# Machine-learning estimates for possibly hypothetical materials (not first-principles results)

ML-DFT-r2SCAN gives the (100) surface of Sr9Cu2Lu4O14 (C2/m) an IP of 3.05 eV.

ML-DFT-r2SCAN predicts that Rb$_3$Y$_2$ScS$_6$ (rubidium yttrium scandium sulfide) (#12) has an ε$_∞$ (r2SCAN) of 4.63.

ML-r2SCAN+rVV10 predicts that 1L-SnSe contacted by Pt$_3$Sn(111) has an unrelaxed W$_{sep}$ of 1.59 J/m2.

ML-r2SCAN+rVV10 predicts that amorphous Zr56Si41Ba3 oxide (remark: a learned potential made the glass) has a dens. of 4.13 g cm⁻³.

ML-r2SCAN+rVV10 predicts that amorphous 77WO$_3$-23ZrO$_2$ (mol%) (remark: a learned potential made the glass) has an E of 44.0 GPa.

ML-r2SCAN with HSE06 band edges predicts that a ZrGa/ZnS(001) stack (remark: this method failed a lab check) has an E$_c$ − E$_F$ at the interface of 1.09 eV.

ML-r2SCAN with HSE06 band edges predicts that F on O's site in BaWO4 (P21/c) (remark: further charges may be stable) has a (+1/0) CTL above the VBM of 3.92 eV.

ML-DFT-r2SCAN predicts that the (001) surface of MgRh2Ge (P4/mmm) has a workfunction of 3.67 eV.

ML-r2SCAN with HSE06's shift gives amorphous N48Si35P17 oxide (remark: a learned potential made the glass; this method failed a lab check) an estimated Tauc-plot optical bandgap of 4.65 eV.

ML-r2SCAN+rVV10 predicts that 1L-Bi$_2$Te$_3$ contacted by NiAl(110) has an unrelaxed W$_{sep}$ of 1.00 J/m2.

ML-DFT-r2SCAN predicts that TiTe on 4H-SiC(000-1) has an interface energy E$_{int}$ of 1.41 J/m2.

ML-DFT-r2SCAN predicts that the (Sr_Si + Si_Sr) defect complex in orthorhombic inverse perovskite Sr$_3$SiO (charge: 0) has a formation energy of a pair of neighbouring anti-site defects of 7.26 eV.

ML-r2SCAN+U+rVV10 gives Li$_7$Ru$_9$O$_{18}$ (lithium ruthenium oxide) (#2) an estimated band gap of 0.19 eV.

ML-r2SCAN+rVV10 gives P$_{15}$S$_2$ (#14) an incompressibility of 26.6 GPa.

ML-DFT-r2SCAN gives Be$_6$BCl$_3$F$_{12}$ (#12) an effective mass (holes) of 7.2 m_0.

ML-DFT-r2SCAN gives K$_5$O(O$_2$)$_4$ (010) (#12) a surface energy of 0.23 J/m2.

ML-HSE06 with spin–orbit coupling predicts that the ZnO–Al$_{0.875}$In$_{0.125}$N heterointerface on AlN(0001) (remark: this method failed a lab check) has a conduction band lineup (In$_{0.125}$Al$_{0.875}$N measured from ZnO) of 1.02 eV.

ML-DFT-r2SCAN gives Fe$_{18}$SnGe$_4$Sb (#36) an ω$_p$ of 3.60 eV.

ML-r2SCAN+rVV10 with HSE06 band edges gives the I4/mmm Ca$_4$Sb$_2$O(001)/Fm$\bar{3}$m Li$_2$S(111) heterointerface a valence band lineup (Ca$_4$Sb$_2$O measured from Li$_2$S) of 2.26 eV.

ML-DFT-r2SCAN predicts that amorphous 81Al$_2$O$_3$-13Nb$_2$O$_5$-6Ta$_2$O$_5$ (mol%) (remark: a learned potential made the glass) has a static dielectric constant of 11.0.

ML-DFT-r2SCAN gives a dilute Ru dopant in Al (#194) a solution energy relative to the elemental solute of -1.83 eV.

ML-DFT-r2SCAN gives Ta$_2$VBi$_3$O$_{12}$ (tantalum vanadium bismuth oxide) (#141) a ΔH$_f$ of -2.29 eV/atom.

ML-r2SCAN+rVV10 gives amorphous 92.5HfO$_2$-7.5Nb$_2$O$_5$ (mol%) (remark: a learned potential made the glass) an E of 142 GPa.

ML-r2SCAN+rVV10 with HSE06 band edges gives Fm-3m K2O(110) on Fm-3m CeO2(111) a valence band lineup (K$_2$O measured from CeO$_2$) of 1.53 eV.

ML-r2SCAN+rVV10 predicts that the (001) surface of TlNbSe3 (Pnma) has an IP of 5.27 eV.

ML-DFT-r2SCAN predicts that the (Pd_Al + Al_Pd) defect complex in FeSi-type PdAl (charge: 0) has a formation energy of a pair of neighbouring anti-site defects of 2.64 eV.

ML-DFT-PBEsol predicts that Na$_2$Sm$_2$TiBe$_2$GeO$_{10}$ (#12) has an ion-clamped dielectric constant of 4.33.

ML-r2SCAN+rVV10 predicts that a-Sn$_{19}$As$_8$Ge$_{10}$Se$_{63}$ (remark: a learned potential made the glass) has an energy of formation from the elements of -0.21 eV/atom.

ML-DFT-HSE06 gives C8H4O8Pb2 (P-1) an ion-clamped dielectric constant of 3.34.

ML-DFT-r2SCAN predicts that the Sr-Ca-La-Pd compound SrCaLa$_4$Pd$_4$ (#166) has an intrinsic resistivity at 300 K of 53 μΩ-cm.

ML-r2SCAN with HSE06's shift gives amorphous 73HfO$_2$-27BaO (mol%) (remark: a learned potential made the glass; this method failed a lab check) an estimated Tauc-plot optical bandgap of 5.47 eV.

ML-DFT-r2SCAN predicts that a crystalline WIn/ZrO$_2$ stack (remark: a learned potential made the glass; this method failed a lab check) has an EWF of 3.94 eV.